Machine-learning estimates, not calculations

Q: What does ML-predicted r2SCAN+rVV10 give for P42/mnm IrO2(101) on I41md TaP(001)?
A: The ideal work of separation (W_sep) is 5.6 J m⁻².

Q: What does ML-predicted r2SCAN+rVV10 give for Amm2 BaTiO3(100) on I-42d MgGeP2(001)?
A: The ideal work of separation (W_sep) is 1.14 J m⁻².

Q: What does ML-predicted r2SCAN+rVV10 give for I4/mmm Sr₄As₂O (001) covered by Pm-3m ZrRh₃ (100) (remark: this method failed a lab check: work of separation)?
A: The ideal work of separation (W_sep) is 1.71 J m⁻².

Q: What does ML-predicted r2SCAN+rVV10 give for Pm-3m FeNi₃ (100) covered by Fm-3m Al (100)?
A: The ideal work of separation (W_sep) is 4.63 J m⁻².

Q: What does ML-predicted r2SCAN+rVV10 give for I4/mmm Pa (101) covered by P-6m2 MoC (10-10)?
A: The ideal work of separation (W_sep) is 5.49 J m⁻².

Task: estimate the ML-predicted r2SCAN+rVV10 result for Im-3m Ir₃Ge₇ (100) covered by I4₁/amd WB (112).
Answer: ideal work of separation (W_sep) 2.7 J m⁻²

Q: What does ML-predicted r2SCAN+rVV10 give for Pm-3m Ca₃SnO (100) covered by Fm-3m Ag (111) (remark: this method failed a lab check: work of separation)?
A: The ideal work of separation (W_sep) is 1.01 J m⁻².

Task: estimate the ML-predicted r2SCAN+rVV10 result for P3₁21 BaZnO₂ (10-10) covered by R-3m YOF (0001).
Answer: ideal work of separation (W_sep) 0.89 J m⁻²

Task: estimate the ML-predicted r2SCAN+rVV10 result for P6/mmm CoSn(20-21) on R-3m HgIn(10-14).
Answer: ideal work of separation (W_sep) 1.77 J m⁻²

Task: estimate the ML-predicted r2SCAN+rVV10 result for P-1 CaGe₂O₅ (10-1) covered by Pm-3m TbMg (110) (remark: this method failed a lab check: work of separation).
Answer: ideal work of separation (W_sep) 3.48 J m⁻²

Task: estimate the ML-predicted r2SCAN+rVV10 result for P4/mbm Mo₃B₂ (110) covered by P6₃/mmc Ti (10-10).
Answer: ideal work of separation (W_sep) 5.89 J m⁻²

Q: What does ML-predicted r2SCAN+rVV10 give for Rh (001)/trigonal boria-type B₂O₃ (01−11) (remark: this method failed a lab check: a work of adhesion's change between two substrates)?
A: The separation work is 0.55 J m⁻².

Task: estimate the ML-predicted r2SCAN+rVV10 result for Pmc2₁ AlInN₂ (010) [wurtzite (10-10)] covered by Cmce Ga (111) (remark: this method failed a lab check: work of separation).
Answer: ideal work of separation (W_sep) 2.12 J m⁻²

Task: estimate the ML-predicted r2SCAN+rVV10 result for Fm-3m Ir (110) covered by Pm-3m YbHg (110).
Answer: ideal work of separation (W_sep) 3.47 J m⁻²

Task: estimate the ML-predicted r2SCAN+rVV10 result for Fm-3m CaO (100) covered by Pm-3m LiTl (111) (remark: this method failed a lab check: work of separation).
Answer: ideal work of separation (W_sep) 0.87 J m⁻²

Task: estimate the ML-predicted r2SCAN+rVV10 result for Ti(0001) on Y2SiO5(001) (X2 oxyorthosilicate structure) (remark: this method failed a lab check: a work of adhesion's change between two substrates).
Answer: separation work 1.81 J m⁻²

Q: What does ML-predicted r2SCAN+rVV10 give for Fm-3m Tl₂PtCl₆ (111) covered by P6₃/mmc CaIn₂P₂ (0001)?
A: The ideal work of separation (W_sep) is 1.08 J m⁻².

Q: What does ML-predicted r2SCAN+rVV10 give for R32 Ni₃Se₂ (10-11) covered by Pmmn RuB₂ (110)?
A: The ideal work of separation (W_sep) is 1.88 J m⁻².

Q: What does ML-predicted r2SCAN+rVV10 give for I-42d CuInS2(101) on R-3m RbLuO2(10-14)?
A: The ideal work of separation (W_sep) is 0.59 J m⁻².

Q: What does ML-predicted r2SCAN+rVV10 give for P-3m1 CaZn₂As₂ (0001) covered by Fm-3m Cu (111) (remark: this method failed a lab check: work of separation)?
A: The ideal work of separation (W_sep) is 1.63 J m⁻².

Task: estimate the ML-predicted r2SCAN+rVV10 result for Ce(001) on MoB(112) (α-MoB structure) (remark: this method has passed no lab check, and failed one on pairs that react).
Answer: separation work 3.42 J m⁻²

Q: What does ML-predicted r2SCAN+rVV10 give for Immm V₃B₄ (110) covered by Fm-3m ThSe (100)?
A: The ideal work of separation (W_sep) is 2.62 J m⁻².

Task: estimate the ML-predicted r2SCAN+rVV10 result for P6₃/mmc Tl (10-11) covered by P6₂22 NbGe₂ (10-10).
Answer: ideal work of separation (W_sep) 1.43 J m⁻²

Q: What does ML-predicted r2SCAN+rVV10 give for Pc Ag₂ZnSiO₄ (010) covered by Pnma Co₂Si (100) (remark: this method failed a lab check: work of separation)?
A: The ideal work of separation (W_sep) is 2.22 J m⁻².